Estimates, from a fitted model

ML-estimated atomic volume Ω [Å³]:
C14H8I2OSe2 13.88
ordered Cd0.5Hg0.5F2Se2N2 19.53
C4H2CuO2S2 13.87
Al3Cl3F16 13.52
Ca2ScAl2B2F19 13.17
K2Cr4CuH4O16 13.39
K4Mo5O17 16.34
KSiF4 (Pbcn) 15.12
CsCaAs4Os4 20.9
K4CrO4 18.74
CoAsH4ClO3 11.62
GdSr2ReO6 14.05
K2Ga3AgSe6 (C2/c) 27.2
CsCd4Al5Te12 32.9
Ti2AsS2 18.01
Sm2Ge5Rh3 17.82
Ce33Co13B18C34 14.70
Lu5Te2As2 24.5
CsRb2Ag3B6C6 (P-31m) 16.79
BaNa2TiO4 15.37
KSc2CdSb2As 27.1
Bi5ClO7 18.20
Rb8ZrMo6O24 18.28
In0.24Ga0.76P 21.5